Estimated by a model fitted to DFT

We ran ML-r2SCAN on the W–vacancy pair moving on the Ir sublattice in fcc iridium and found that its migration barrier is 2.6 eV.
We ran ML-HSE06 on the Si vacancy neighboring interstitial O (V_Si–O_i) in sinoite (disilicon dinitride oxide) and found that its binding energy (V_Si′′ + O_i′′ → (V_Si–O_i)′′′′, positive means attraction) is -0.55 eV.
We ran ML-predicted HSE06 on a substitutional Bi impurity at the Si site neighboring a substitutional S impurity at the Ge site (Bi_Si–S_Ge) in zinc-blende Si0.5Ge0.5 in F-43m (an ordered alloy) (remark: shallow levels aren't counted) and found that its transition level ε(1+/0) measured from the VBM is 0.95 eV.
When the Si vacancy neighboring interstitial Cr (V_Si–Cr_i) in quartz (silicon dioxide) in P3221 is calculated with ML-estimated HSE06, the binding energy (V_Si′′ + Cr_i× → (V_Si–Cr_i)′′, positive means attraction) is 6.3 eV.
When a substitutional N impurity at the O site neighboring a substitutional S impurity at the O site (N_O–S_O) in rock-salt magnesia is calculated with surrogate HSE06, the binding energy (N_O• + S_O× → (N_O–S_O)•, positive means attraction) is 0.98 eV.
When a substitutional Be dopant neighboring a substitutional Y dopant (Be_Ge–Y_Ge) in diamond-cubic germanium in Fd-3m is calculated with ML-predicted HSE06, the binding energy (Be_Ge′′ + Y_Ge′ + 2 h⁺ → (Be_Ge–Y_Ge)′, positive means attraction) is 0.39 eV.
When Si on Mo's site next to Y on Mo's site in 2H-MoS2 in P63/mmc is calculated with ML-estimated HSE06, the binding energy (Fermi level at the conduction band minimum, positive means attraction) is -0.72 eV.
We ran estimated HSE06 on a substitutional W impurity at the Sn site neighboring a substitutional Y impurity at the Sn site (W_Sn–Y_Sn) in romarchite (stannous oxide) and found that its binding energy (W_Sn•• + Y_Sn• → (W_Sn–Y_Sn)•••, positive means attraction) is -0.38 eV.